Q: What does ML-r2SCAN+rVV10 give for Ga$_{12}$Tm$_{4}$Yb$_{2}$S$_{17}$ [P6$_{3}$, hexagonal]?
A: The energy of formation is -1.33 eV per atom.